ML estimates for known or invented materials (not simulated directly)

Calculations on trigonal B2Be2ScY(10-13) surface (space group #164) with ML-r2SCAN meta-GGA yield a r2SCAN-calculated adsorption energy E<sub>ads</sub> for OH of -2.69 eV.
With ML-r2SCAN meta-GGA, we obtain for Nb<sub>3</sub>Ta deposited on a-Al<sub>2</sub>O<sub>3</sub> (remark: a learned potential made the glass) a work of separation W<sub>sep</sub> without relaxation of 2.92 J m-2.
Calculations on the (100) surface of ZrIr3Si2 (space group C2/m) with an ML model of the study of adsorption in HSE06 (starting from r2SCAN's structures) yield an E<sub>ads</sub>(H) from HSE06 of -0.87 eV.
Calculations on MnInGaSe<sub>4</sub> (space group I-4) with ML-HSE06 hybrid DFT yield an optical dielectric constant of 6.18.
With ML-r2SCAN meta-GGA, we obtain for Na<sub>2</sub>AlScO<sub>4</sub> (space group C2/m) an average LTC at room temperature excluding isotope scattering, from r2SCAN Boltzmann transport calculations of 9.8 W/mK.
Calculations on interstitial H in La3ZnAlS7 (space group P63) (in the growth that favours it most) with ML-r2SCAN with HSE06 band edges (remark: further charges may be stable) yield a formation energy with the Fermi level at midgap of 1.48 eV.
Calculations on Ba<sub>2</sub>ScTaS<sub>6</sub> (space group P-42m) with ML-r2SCAN+D4 yield a shear modulus G of 36.1 GPa.
Calculations on K<sub>2</sub>SrThTe<sub>4</sub> (space group P2/m) with ML-r2SCAN and r2SCAN+rVV10 yield an optical dielectric constant of 5.49.
Calculations on Sr3NiGe2O8 (space group P-3m1) with ML-r2SCAN+U yield an estimated bandgap of 4.10 eV.
With ML-r2SCAN+rVV10 with HSE06 band edges, we obtain for a SiO<sub>2</sub> (110) [I-42d]/monoclinic Lu<sub>2</sub>Si<sub>2</sub>O<sub>7</sub> (110) stack a valence band offset of the film with respect to the substrate of -0.89 eV.
Calculations on In-doped Al at 450 K with ML-r2SCAN meta-GGA yield a free energy of grain boundary segregation of -0.52 eV.
Calculations on LaRu<sub>2</sub> on an InGaAs<sub>2</sub> (110) substrate with ML-r2SCAN meta-GGA yield an interface energy E<sub>int</sub> of -1.40 J m-2.
Calculations on the (1 0 0) facet of zincblende CaTe with ML-r2SCAN+rVV10 yield a valence band maximum below the vacuum level of 5.67 eV.
Calculations on OsO<sub>2</sub> on an InGaP<sub>2</sub> (110) substrate with ML-r2SCAN with HSE06 band edges (remark: this method failed a lab check) yield an E<sub>c</sub> − E<sub>F</sub> at the interface of 0.80 eV.
Calculations on melt-quenched amorphous Ti-La-Hf-O (cation ratio Ti:La:Hf = 67:20:13) with ML-r2SCAN meta-GGA (remark: a learned potential made the glass) yield an ε(0) of 27.5.
Calculations on GaAs/In0.1875Ga0.8125As0.0625P0.9375 on In0.8125Al0.1875P(001) with ML-HSE06 + spin-orbit coupling (remark: this method failed a lab check) yield a valence band offset of the first layer with respect to the second layer of 0.27 eV.
Calculations on SiAs2O7 (space group P-1) with ML-r2SCAN meta-GGA (remark: without LO-TO splitting) yield a maximum zone-center phonon frequency (no LO-TO splitting) of 1043 cm⁻¹.
Calculations on the (131) surface of PtRhTe2 (space group Amm2) with ML-r2SCAN meta-GGA yield a surface energy of 0.46 J m-2.
With ML-r2SCAN with hybrid band edges, we obtain for a-Zr<sub>0.6</sub>Np<sub>0.4</sub>O<sub>2.2</sub> in contact with GaN (remark: a learned potential made the glass; this method failed a lab check) an electron injection barrier of 0.89 eV.
Calculations on Ce2FeCoSi2 (space group C2/c) with ML-r2SCAN, quasi-harmonic to first order yield an average linear CTE at room temperature (r2SCAN) of 10.0 10⁻⁶/K.
Calculations on BaCu<sub>2</sub>GeSe<sub>4</sub> (space group Ama2) with ML-r2SCAN+rVV10 yield an average LTC at room temperature excluding isotope scattering, from r2SCAN Boltzmann transport calculations of 1.52 W/mK.
Calculations on CdGa2SiP4 (space group I-42m) (temperature: 300) with ML-r2SCAN meta-GGA yield an average LTC at room temperature excluding isotope scattering, from r2SCAN Boltzmann transport calculations of 23.7 W/mK.
Calculations on TiC on F-terminated diamond(110) with ML-r2SCAN meta-GGA yield an interface energy E<sub>int</sub> of -3.79 J m-2.
With ML-r2SCAN meta-GGA, we obtain for the (0001) facet of LaZr<sub>4</sub>C<sub>2</sub>N<sub>3</sub> (space group R-3m) a vacuum work function of 2.91 eV.
Calculations on P6/mmm YCu5(10-10) on Fm-3m Mg2Sn(111) with ML-r2SCAN+rVV10 with HSE06 band edges (remark: this method failed a lab check) yield an E<sub>c</sub> − E<sub>F</sub> at the interface of 0.04 eV.
With ML-r2SCAN meta-GGA, we obtain for Sr<sub>2</sub>LaGa<sub>6</sub> (space group P6/mmm) an incompressibility of 55 GPa.
Calculations on Ni<sub>2</sub>RhGe (space group I-4m2) with ML-r2SCAN meta-GGA yield an estimated bandgap of 0.00 eV.
Calculations on a stack of two Hf<sub>3</sub>Br<sub>8</sub> monolayers with ML-r2SCAN+rVV10 (remark: this method failed a lab check) yield a work of separation W<sub>sep</sub> of 0.227 J m-2.
Calculations on Lu3Ni on amorphous SiO2 with ML-r2SCAN meta-GGA (remark: a learned potential made the glass) yield a work of separation W<sub>sep</sub> without relaxation of 3.24 J m-2.
With ML-r2SCAN meta-GGA, we obtain for melt-quenched amorphous Al<sub>40.8</sub>La<sub>4</sub>O<sub>30.9</sub>N<sub>24.3</sub> (remark: a learned potential made the glass) an ε(0) of 11.2.
With ML-HSE06 hybrid DFT, we obtain for the (0 1 0) facet of K<sub>2</sub>SiP<sub>2</sub> (space group Ibam) (from the bulk band edges) a valence band maximum below the vacuum level of 2.78 eV.
Calculations on a neutral V vacancy in V3Bi2 (space group P4/m) (V-rich) with ML-r2SCAN meta-GGA yield a formation energy E<sub>f</sub> of 0.80 eV.